MgHf3N4 (Cmmm); ML-r2SCAN meta-GGA; shear modulus: 186 GPa
ordered GaSb0.5P0.5 (I-42d); ML-r2SCAN, quasi-harmonic to first order; mean linear thermal expansion at 300 K by r2SCAN: 6.6 10⁻⁶/K
amorphous Hf50Zr23Ta18Si9 oxide; ML-r2SCAN with HSE06's shift (remark: a learned potential made the glass; this method failed a lab check); predicted Tauc gap: 5.04 eV
MoS2 monolayer/Bi(0001) interface; ML-r2SCAN+rVV10 with HSE06 band edges (remark: this method failed a lab check); electron barrier: 0.18 eV
CuNiW2O8 (C2/m), (13-2) surface plane, from the bulk band edges; ML-HSE06 hybrid DFT; ionization potential: 8.49 eV
AcGaN2 (P21/c); ML-HSE06, on the structure from r2SCANh; electronic permittivity in HSE06: 6.30
PtO2(100) [Pnnm] on a CsPbBr3(100) [Pm-3m] substrate; ML-r2SCAN+rVV10 with HSE06 band edges; valence offset (film less substrate): -1.37 eV
amorphous B0.96Al0.04OxNy (N/(N+O) = 0.47); ML-r2SCAN meta-GGA (remark: a learned potential made the glass); static dielectric constant: 4.64